Machine-learning estimates, not calculations

alpha-GaN, Ga self-interstitial adjacent to a Re atom occupying a Ga lattice site by ML-estimated HSE06 => E_bind for Re_Ga^{•} + Ga_i^{••} → (Re_Ga-Ga_i)^{•••} (> 0 is attractive) 0.82 eV
ZrO2 [P42/nmc], Ti migration by the vacancy mechanism, tetragonal, on Zr's site, paired with a vacancy of Zr, charge -4 by ML-HSE06 => migration barrier 2.98 eV
diamond cubic Si [Fd-3m], interstitial Cl next to interstitial Cu by ML-estimated HSE06 (remark: shallow levels aren't counted) => (+2/+1) level relative to the valence band maximum 0.47 eV
3C-SiC [F-43m], S on C's site next to interstitial Be by ML-estimated HSE06 => E_bind for Fermi level at the valence band maximum (> 0 is attractive) -1.89 eV
diamond-cubic Ge [No. 227], N interstitial adjacent to substitutional Si by surrogate HSE06 => E_bind for Si_Ge^{×} + N_i^{•} → (Si_Ge-N_i)^{•} (> 0 is attractive) 0.5 eV
zinc-blende ZnSe [F-43m], interstitial N next to interstitial O by estimated HSE06 => E_bind for Fermi level at the valence band maximum (> 0 is attractive) 0.8 eV
w-AlN, Sc atom occupying an Al lattice site adjacent to a Ca atom occupying an Al lattice site by surrogate HSE06 => E_bind for Fermi level in the middle of the gap (> 0 is attractive) -0.04 eV
monoclinic HfO2, Ta atom occupying a Hf lattice site adjacent to an As atom occupying an O lattice site by ML-HSE06 => E_bind for Fermi level at the host's own trapped hole's level (> 0 is attractive) -1.34 eV